Estimates for ideal, clean interfaces

compound, method, remark, work of separation per unit area [J/m^2]
tetragonal TiSb2(101) covered by tetragonal Hf2Si(211), surrogate r2SCAN+rVV10, -, 2.79
orthorhombic PdGe(101) covered by hexagonal Ru(10-10), surrogate r2SCAN+rVV10, -, 3.91
hexagonal NiAs(10-11) covered by monoclinic CoGe(110), surrogate r2SCAN+rVV10, -, 2.97
P6222 TaGe2(10-10) on F-43m CdS(110), surrogate r2SCAN+rVV10, this method failed a lab check: work of separation, 1.34